| compound | space group | system | functional | remark | result |
|---|---|---|---|---|---|
| Ru₆Nb₇B₈(123̄0) | No. 175 | - | ML-r2SCAN | - | electron work function 4.5 eV |
| Fd3̄m ZrW₂ (100) on a Fd3̄m Ge (110) substrate | - | - | ML-r2SCAN+rVV10 | this method failed a lab check | separation work 3.9 J/m2 |
| K2Na3In10Au6 | P4/mmm | - | ML-PBEsol | - | shear elastic modulus 14 GPa |
| ZnMg₄S₅ | No. 8 | - | ML-r2SCAN | - | hole mass 1.6 m0 |
| amorphous Ge17Sb16Te40Se27 | - | - | ML-r2SCAN+D3 | a learned potential made the glass | formation energy per atom -0.1 eV per atom |
| Fdd2 Ba₃P₄ (110) on a P4/mbm YB₄ (100) substrate | - | - | ML-r2SCAN+rVV10 | this method failed a lab check | separation work 1.8 J/m2 |
| InGaAs (In content 68.75%)/AlGaAs (Al content 56.25%), coherently strained to (001)-oriented In₀.₅Al₀.₅As | - | - | ML-HSE06 with spin–orbit coupling | this method failed a lab check | CBO (Al₀.₅₆₂₅Ga₀.₄₃₇₅As relative to In₀.₆₈₇₅Ga₀.₃₁₂₅As) 0.9 eV |
| Cd₄MgSe₅ | No. 160 | Cd_Se center | ML-r2SCAN+rVV10 with HSE06 band edges | further charges may be stable | (-/0) acceptor level above the valence band 2.1 eV |
| GaAsSb (Sb content 56.25%)/Cd₀.₂₅Mg₀.₇₅S₀.₆₈₇₅Se₀.₃₁₂₅, coherently strained to (001)-oriented InP | - | - | ML-HSE06 with spin–orbit coupling | this method failed a lab check | CBO (Cd₀.₂₅Mg₀.₇₅S₀.₆₈₇₅Se₀.₃₁₂₅ relative to GaAs₀.₄₃₇₅Sb₀.₅₆₂₅) 0.2 eV |
| Pbam PbZrO₃ (001)/P3̄m1 Zr₂O₃ (011̄1) heterojunction | - | - | ML-r2SCAN+rVV10 with HSE06 band edges | - | VBO (PbZrO₃ relative to Zr₂O₃) -2.4 eV |
| MgF₂ (101) (rutile structure) with a Cu (111) overlayer | - | - | ML-r2SCAN+rVV10 with HSE06 band edges | - | Schottky barrier to the conduction band 3.4 eV |
| ML ZrNCl supported on TaC (100) | - | - | ML-r2SCAN+rVV10 with HSE06 band edges | this method failed a lab check | Schottky barrier to the conduction band 0.0 eV |
| Ga₂TeS₂ | No. 109 | As_S center | ML-r2SCAN+rVV10 with HSE06 band edges | further charges may be stable | (-/0) acceptor level above the valence band 0.9 eV |
| In0.0625Ga0.9375Sb/In0.25Al0.4375Ga0.3125As0.3125Sb0.6875 on InP(001) | - | - | ML-HSE06 with spin–orbit coupling | this method failed a lab check | VBO (In₀.₀₆₂₅Ga₀.₉₃₇₅Sb relative to In₀.₂₅Al₀.₄₃₇₅Ga₀.₃₁₂₅As₀.₃₁₂₅Sb₀.₆₈₇₅) 0.4 eV |
| AlGaN₂ (0001) with a Nb₃In overlayer | - | - | ML-r2SCAN | - | interfacial energy γ 0.3 J/m2 |
| SrO (001) (rock salt structure) with a CuAu (101) overlayer | - | - | ML-r2SCAN+rVV10 with HSE06 band edges | - | Schottky barrier to the conduction band 2.8 eV |